At the ML-r²SCAN level, Zr5MnCo6Pt8Pb [P3m1, No. 156] shows a ratio of bulk to shear moduli (K/G) of 2.65.